| formula | theory | GB segregation free energy [eV] |
|---|---|---|
| Y in the Cu matrix (T = 400 K) | ML-r2SCAN meta-GGA | -1.47 |
| B in W at 700 K | ML-r2SCAN meta-GGA | -3.41 |
| I in Mo at 600 K | ML-r2SCAN meta-GGA | -1.74 |
| F in Ta at 800 K | ML-r2SCAN meta-GGA | -1.38 |
| O in the Mo matrix (T = 600 K) | ML-r2SCAN meta-GGA | -2.68 |
| S in the Ni matrix (T = 450 K) | ML-r2SCAN meta-GGA | -1.27 |
| K in Mo at 700 K | ML-r2SCAN meta-GGA | -2.26 |
| O in the W matrix (T = 750 K) | ML-r2SCAN meta-GGA | -3.14 |
| Zr in the Au matrix (T = 800 K) | ML-r2SCAN meta-GGA | -0.18 |
| Rh in the Pt matrix (T = 400 K) | ML-r2SCAN meta-GGA | 0.06 |
| Sn in Au at 550 K | ML-r2SCAN meta-GGA | -0.34 |
| Al in the Pt matrix (T = 400 K) | ML-r2SCAN meta-GGA | -0.05 |